Values estimated by a neural network for real and hypothetical materials (not simulated directly).

With ML-r²SCAN+U, we obtain for Fe and Se on each other's sites in Fe2SeO6 (space group P42/mnm) (charge: 0) an energy cost of swapping two nearby atoms of 1.15 eV. Calculations on the aluminum–cobalt anti-site defect pair in Sc3Al40Co9Cu (space group Pm) (charge: 0) with ML-r2SCAN yield an energy cost of swapping two nearby atoms of 1.55 eV. With ML-r²SCAN+rVV10, we obtain for the bromine–oxygen anti-site defect pair in Pb4(CO3)Br6·H2O (space group P21/m) (charge: 0) an energy cost of swapping two nearby atoms of 2.88 eV. Calculations on the magnesium–molybdenum anti-site defect pair in MgMoO3 (space group P21/m) (charge: 0) with ML-r²SCAN+U yield an energy cost of swapping two nearby atoms of 1.26 eV. With ML-r2SCAN, we obtain for Co and Pb on each other's sites in CoPbGe (space group F-43m) (charge: 0) an energy cost of swapping two nearby atoms of 1.74 eV. Calculations on Am and Bi on each other's sites in BiAm3O3 (space group C2/m) (charge: 0) with ML-r2SCAN yield an energy cost of swapping two nearby atoms of 3.82 eV. With ML-r2SCAN, we obtain for the mercury–tungsten anti-site defect pair in HgW3S4 (space group P-1) (charge: 0) an energy cost of swapping two nearby atoms of 4.56 eV. With ML-r2SCAN, we obtain for F and O on each other's sites in ZnV2O2F8 (space group P-1) (charge: 0) an energy cost of swapping two nearby atoms of 0.67 eV.